ML-HSE predicts that rhombohedral CaSe₂S₂O₆F₆ [R-3] has a sub-bandgap reflectance of 0.0441.
ML-r2SCAN+rVV10 predicts that a (10-10)-oriented hexagonal ordered GaTe₀.₅Se₀.₅ surface [P6₃mc] (from the bulk band edges) has an E_vac − E_CBM of 4.06 eV.